Calculated results with some random noise added

Within approximate HSE06, Al replacing a C atom paired with N replacing a C atom in diamond is found to have a (-1/-2) level measured from the valence band maximum of 4.99 eV.

Within approximate HSE06, Ta on the Hf sublattice paired with Al occupying one Hf site at nearest-neighbour distance in ferroelectric orthorhombic HfO2 (remark: some electrons of Al_Hf–Ta_Hf(-3) may be the host's own) is found to have an energy gain upon Al_Hf(-1) + Ta_Hf(-2) → Al_Hf–Ta_Hf(-3) of -0.46 eV.

Within approximate HSE06, P on Si's site next to interstitial C in 4H-SiC is found to have a ε(+1/0) referenced to the valence band edge of 2.15 eV.

Interstitial Mo atoms in the +6 charge state in hexagonal La2O3 was studied in approximate HSE06, where its migration barrier (within the (0 0 1) plane) equals 1.62 eV.

Ga on Si's site next to S on Si's site in silicon was studied in approximate HSE06, where its binding energy for all-neutral constituents equals 1.81 eV.

Within approximate HSE06, vacancy-assisted C on O sites (with V_O) carrying total charge 0 in LiTaO3 (rhombohedral) (remark: The lowest form's or the saddle's largest moves, in the smaller cell and then in HSE06, add up to over 0.8 Å, so HSE06's value is less sure) is found to have a rate-limiting migration barrier (within the (0 0 1) plane) of 2.01 eV.

Within approximate HSE06, the Cu_Ga-S_As pair in zinc-blende GaAs is found to have a 0/-1 thermodynamic level (from VBM) of 0.22 eV.

Within approximate HSE06, the 1NN complex of a single Be atom replacing B with C at a site normally held by N in c-BN is found to have a thermodynamic 0/-1 level above the valence band of 1.67 eV.

Within approximate HSE06, a complex of Ta in place of one Zr atom and a V_Zr vacancy in monoclinic ZrO2 (space group P21/c) (remark: the host may rearrange around Ta_Zr–v_Zr(0); the host may rearrange around v_Zr(-1); v_Zr can rearrange into a lower defect) is found to have a binding energy of the 0 complex of 0.48 eV.

Within approximate HSE06, N at an O site paired with a missing O atom in zircon, ZrSiO4 is found to have a binding energy of the complex formed via N_O(+1) + v_O(+2) → N_O–v_O(+3) of 0.46 eV.

The N vacancy immediately neighbouring the V_Al defect in wurtzite AlN (space group P63mc) was studied in approximate HSE06 (remark: v_Al can rearrange into a lower defect), where its energy lowering upon pairing, v_Al(-1) + v_N(+1) → v_Al–v_N(0) equals 3.09 eV.

The Sn_Ga-Zn_Ga pair in β-Ga2O3 was studied in approximate HSE06, where its binding energy (positive if they attract) (between neutral defects) equals 3.86 eV.

Within approximate HSE06, the Si-on-Sc substitution and one Mg atom in place of a host Sc atom on neighbouring sites in cubic Sc2O3 (space group Ia-3) is found to have a thermodynamic charge transition level (+1/0) from the valence band of 0.16 eV.

Within approximate HSE06, a nearest-neighbor pair of substitutional Se on the S sublattice and Re in place of one Mo atom in bulk 2H-MoS2 is found to have a thermodynamic charge transition level (0/-1) from the valence band of 1.27 eV.

Ag on interstitial sites in the +2 charge state in GeO2 (rutile, unpaired electrons: 1) was studied in approximate r2SCAN, where its migration barrier (along [0 0 1]) equals 0.31 eV.

Substitutional Mn on the Zr sublattice diffusing with a Zr vacancy in ZrN (rock-salt) was studied in approximate r2SCAN (remark: The lowest form has the vacancy as far from the guest as the definition allows, so they may repel, and be kept together only by the definition), where its migration barrier (in all three dimensions) equals 3.83 eV.

A complex of Re replacing a W atom and a missing S atom in 2H-WS2 (space group P63/mmc) was studied in approximate HSE06 (remark: the donor level of Re_W is probably too deep), where its E_B (neutral) equals 0.74 eV.

Within approximate HSE06, a nearest-neighbor pair of substitutional lithium on the gallium sublattice and an aluminum atom occupying a gallium site in wurtzite GaN is found to have a binding energy of the neutral pair of -0.42 eV.

Within approximate HSE06, the C_O-Ge_Si pair in α-quartz SiO2 (space group P3221) (remark: C_O–Ge_Si can rearrange into a lower defect) is found to have a -1/-2 level relative to the VBM of 5.8 eV.

A single N atom replacing O immediately neighbouring C occupying one O site in alpha-Al2O3 (space group R-3c) was studied in approximate HSE06, where its fixed-charge binding energy (q = -2) equals -0.6 eV.

Within approximate r2SCAN, Ti_Cd bound to a nearest-neighbour Cd vacancy in the 0 charge state in zinc-blende CdTe is found to have a kinetic barrier to long-range diffusion (in all three dimensions) of 0.34 eV.

A vacancy of Zn next to a vacancy of Zn in zinc-blende ZnTe was studied in approximate HSE06 (remark: the host may rearrange around v_Zn–v_Zn(0); v_Zn–v_Zn can rearrange into a lower defect), where its neutral binding energy equals 1.5 eV.

Within approximate r2SCAN, Ge in interstitial configuration in the 0 charge state in Cu2O (cuprite) (remark: The lowest form's or the saddle's largest moves, in the smaller cell and then in HSE06, add up to over 0.8 Å, so HSE06's value is less sure) is found to have a hopping barrier for long-range diffusion (in all three dimensions) of 0.76 eV.

Within approximate HSE06, C on N's site next to a vacancy of N in β-Si3N4 (remark: C_N–v_N(-4) may not be converged; at or just beyond a band edge in HSE06) is found to have a -3/-4 level, VBM-referenced of 5.44 eV.

Within approximate HSE06, the V_O defect directly beside Mg substituting for Al in rhombohedral LaAlO3 (space group R-3c) is found to have a binding energy associated with Mg_Al(-1) + v_O(+1) → Mg_Al–v_O(0) of -0.09 eV.

The O monovacancy and Ga at a site normally held by Ti on neighbouring sites in rutile TiO2 was studied in approximate HSE06 (remark: sensitive to the host's soft mode), where its binding energy (positive if they attract) (Ga_Ti(-1) + v_O(+2) → Ga_Ti–v_O(+1)) equals 0.24 eV.

Y on Sn's site next to interstitial H in alpha-SnO (space group P4/nmm) was studied in approximate HSE06 (remark: at or just beyond a band edge in HSE06), where its E(+2/0) − E_VBM equals 0.25 eV.

A H_i interstitial beside a vacant Ga site in InGaZnO4 (space group P2/m) (an ordered alloy) was studied in approximate HSE06 (remark: the host may rearrange around v_Ga–H_i(+1)), where its position of the +1/-2 level above the VBM equals 1.27 eV.

Within approximate HSE06, substitutional Ti on the In site in the first coordination shell of Sn occupying one In site in bixbyite In2O3 (space group Ia-3) is found to have a binding energy (positive if they attract) (between neutral defects) of 0.09 eV.

Within approximate HSE06, a vacancy of O next to a vacancy of Zn in wurtzite ZnO (space group P63mc) (remark: at or just beyond a band edge in HSE06) is found to have a E(0/-2) − E_VBM of 2.84 eV.

Within approximate HSE06, Sc on the Hf sublattice directly beside Y on the Hf sublattice in HfZrO4 (space group Pc) (an ordered alloy) (remark: the host may rearrange around Sc_Hf–Y_Hf(+2); the host may rearrange around Sc_Hf(+1); the host may rearrange around Y_Hf(+1)) is found to have a fixed-charge binding energy (q = +2) of 0.84 eV.

A complex of substitutional B on the Si sublattice and Ti replacing a Hf atom in HfSiO4 (space group I41/amd) was studied in approximate HSE06, where its binding energy at E_F = the conduction band's bottom equals -0.41 eV.